## AgGaO(WO₄) (C2/c, no. 15)
ML-r2SCAN results
rate of change of the band gap with pressure: -37 meV/GPa

## C₆H₈ZnN₁₀S₂ (P2₁/c, no. 14)
ML-r²SCAN+rVV10 results
rate of change of the band gap with pressure: -37 meV/GPa

## C₁₇H₁₈O₅ (C2, no. 5)
ML-r2SCAN results
rate of change of the band gap with pressure: -95 meV/GPa

## KTlGa₃Sb₃F₂₀ (P-1, no. 2)
ML-r2SCAN results
rate of change of the band gap with pressure: -16 meV/GPa

## C₂₀H₂₈LiI₁₀O₈ (P-1, no. 2)
ML-r²SCAN+rVV10 results
rate of change of the band gap with pressure: -35 meV/GPa

## K₂Ge₂TaNbO₁₀ (Pna2₁, no. 33)
ML-r2SCAN results
rate of change of the band gap with pressure: 30 meV/GPa

## Si₁₂H₁₄CuN₄S₄ (Fdd2, no. 43)
ML-r²SCAN+rVV10 results
rate of change of the band gap with pressure: -34 meV/GPa

## Sr₃Al₆Cr₂Si₆O₂₆ (P2₁/c, no. 14)
ML-r2SCAN results
rate of change of the band gap with pressure: -15 meV/GPa

## Mg₂Pb₂S₃O₃ (R3, no. 146)
ML-r2SCAN results
rate of change of the band gap with pressure: 17 meV/GPa

## ZrOS (P4/nmm, no. 129)
ML-r2SCAN results
rate of change of the band gap with pressure: -16 meV/GPa

## K2LiPO4 (C2/m)
ML-r2SCAN results
rate of change of the band gap with pressure: 137 meV/GPa

## C₁₂H₁₀CoN₈ (P-1, no. 2)
ML-r²SCAN+rVV10 results
rate of change of the band gap with pressure: -22 meV/GPa

## AgAuF₄ (P2₁/c, no. 14)
ML-r2SCAN results
rate of change of the band gap with pressure: -60 meV/GPa

## Ba₉Sr₃Ge₁₆Se₄ (I4/mcm, no. 140)
ML-r²SCAN+rVV10 results
rate of change of the band gap with pressure: -35 meV/GPa

## BaCoRuO₆ (Pmm2, no. 25)
ML-r²SCAN+U results
rate of change of the band gap with pressure: -9 meV/GPa

## AgTiGaO₄ (Imma, no. 74)
ML-r2SCAN results
rate of change of the band gap with pressure: -10 meV/GPa

## YWTiO₆ (P4/m, no. 83)
ML-r²SCAN+U results
rate of change of the band gap with pressure: -5 meV/GPa

## Mg3Fe4(PO4)6 (P-1)
ML-r²SCAN+U results
rate of change of the band gap with pressure: 16 meV/GPa

## C₁₀H₁₀CdCl₂S₂ (P2₁/c, no. 14)
ML-r²SCAN+rVV10 results
rate of change of the band gap with pressure: -40 meV/GPa

## La₂YVO₇ (Cmcm, no. 63)
ML-r2SCAN results
rate of change of the band gap with pressure: -6 meV/GPa

## Cd₃(CO₃)₂ (P-1, no. 2)
ML-r2SCAN results
rate of change of the band gap with pressure: 49 meV/GPa

## Rb2MnTe2 (Ibam)
ML-r²SCAN+rVV10 results
rate of change of the band gap with pressure: -20 meV/GPa

## MnOsF₆ (Fm-3m, no. 225)
ML-r²SCAN+U results
rate of change of the band gap with pressure: -37 meV/GPa

## LiAl(TiN₂)₂ (P1, no. 1)
ML-r2SCAN results
rate of change of the band gap with pressure: -1 meV/GPa